| formula | symmetry | case | theory | remark | result |
|---|---|---|---|---|---|
| YLuO3/SrGeO3 on PbHf0.5Ge0.5O3(001) | - | - | an ML model of a dielectric-dependent hybrid + spin-orbit coupling | this method failed a lab check | valence band offset E_v(YLuO3) − E_v(SrGeO3) 0.3 eV |
| Ba2 Bi1 Mg1 Sb1 | Cmc21, orthorhombic | substitutional chromium impurity at the antimony site | ML-HSE06 hybrid DFT | further charges may be stable | (+/0) CTL above the VBM 0.1 eV |
| Li4 Pd3 Sc1 | P4mm, tetragonal | - | ML-r2SCAN meta-GGA | - | modulus of rigidity 23 GPa |
| Al2 Ir3 Li2 Mn5 Os3 Sn3 | C2, monoclinic | (100) facet | ML-r2SCAN meta-GGA | - | surface energy σ 1.7 J/m² |
| Bi4 Lu6 Mg12 O39 Ti6 | P21, monoclinic | - | ML-PBEsol+U | - | static dielectric constant κ 23 |
| Ba6 Rh5 Sb1 | Immm, orthorhombic | - | ML-r2SCAN meta-GGA | - | bare plasma frequency ω_pl 2.2 eV |
| Ga2AsSb (001) contacted by Pt7Cu | - | - | ML-r2SCAN meta-GGA | - | interfacial energy γ -0.6 J/m² |
| KNaAlBiSe4 | C2/c | - | ML-r2SCAN+rVV10 | - | electron effective mass m* 0.5 m0 |
| Ga6 Rh1 Sr2 | P-3m1, trigonal | rhodium–gallium anti-site defect pair, charge: 0 | ML-r2SCAN meta-GGA | - | close anti-site pair energy 0.6 eV |
| Ca1 H3 I1 Sr1 | P-3m1, trigonal | - | ML-r2SCAN meta-GGA | - | static dielectric constant κ 12 |
| W (111)/1L-WSi2N4 junction | - | - | ML-r2SCAN+rVV10 with HSE06 band edges | this method failed a lab check | E_c − E_F at the interface 0.4 eV |
| Ba4Y2RuWO11 | R3 | - | ML-HSE06 hybrid DFT | - | predicted electronic band gap 2.2 eV |
| Ga2MoO4(SeO3)2 | P-1 | - | ML-r2SCAN meta-GGA | - | effective mass of holes 5 m0 |
| Gd1 Na1 O2 | I41/amd, tetragonal | - | ML-r2SCAN meta-GGA | - | optical permittivity ε_opt 3.6 |
| Co1 Nb15 O32 | P-4m2, tetragonal | - | ML-r2SCANh | - | enthalpy of formation -2.8 eV per atom |
| hexagonal BN (0001)/IrP3 (110) interface, fit 2 | - | - | ML-r2SCAN+rVV10 with HSE06 band edges | - | valence band offset E_v(BN) − E_v(IrP3) -2.9 eV |